Machine-learning estimates for materials that may not exist (not simulated directly):

Within ML-r2SCAN+rVV10, a HfSe₃(001) (P2₁/m)/YScO₃(100) (Pnma) stack (remark: this method failed a lab check) is found to have a work of separation of 0.4 J/m².
Within ML-r2SCAN+rVV10, P63/mmc GaS(0001) on I4/mmm Ba2SnO4(001) (remark: this method failed a lab check) is found to have a work of separation of 0.3 J/m².